Estimates for ideal, clean interfaces

When the hexagonal BaAg₅(11-21)/rhombohedral B₆O(01-12) interface is calculated with ML-predicted r²SCAN+rVV10 (remark: this method failed a lab check: work of separation), the ideal work of separation (W_sep) is 2.39 J/m2.

We ran ML-predicted r²SCAN+rVV10 on the hexagonal Nb₃Se₄(10-10)/cubic YZn(110) interface and found that its ideal work of separation (W_sep) is 2.02 J/m2.

When the cubic Cu(100)/trigonal CdAs₂O₆(10-12) interface is calculated with ML-predicted r²SCAN+rVV10 (remark: this method failed a lab check: work of separation), the ideal work of separation (W_sep) is 1.48 J/m2.

We ran ML-predicted r²SCAN+rVV10 on the tetragonal FePt(001)/cubic CoSi₂(111) interface and found that its ideal work of separation (W_sep) is 3.96 J/m2.